ML estimates for real and hypothetical materials (not first-principles results):

Calculations on HgIn2SeTe3 (No. 12) with ML-r2SCAN+rVV10 yield a bulk modulus of 26 GPa.

With ML-r²SCAN, we obtain for a Pt3Bi electrode on a-HfO2 (remark: a learned potential made the glass; this method failed a lab check) an effective work function of 4.6 eV.

Calculations on ordered Hf1.5Zr0.5Pt (No. 99) with ML-r²SCAN (remark: without LO-TO splitting) yield a highest zone-center phonon of 207 cm-1.

With ML-r²SCAN, we obtain for a MoB/6H-SiC(0001) Schottky junction an interface energy of 2.4 J/m².

Calculations on the Ru(0001)–Bi2Se3 monolayer interface with ML-r2SCAN+rVV10 with HSE06 band edges (remark: this method failed a lab check) yield an electron barrier of -0.8 eV.

Calculations on Ta7Pb2C6 (No. 166) with ML-r²SCAN yield a plasma frequency of 4.2 eV.

With ML-r2SCAN with HSE06 band edges, we obtain for As on O's site in Ho2GaSb2AsO12 (C2221) (in the growth that favours it most) (remark: further charges may be stable) a formation energy with Fermi level in mid gap of 4.8 eV.

Calculations on ZnCd6Hg3Te7S3 (R3) with ML-r2SCAN+rVV10 yield an electron effective mass of 0.09 m_e.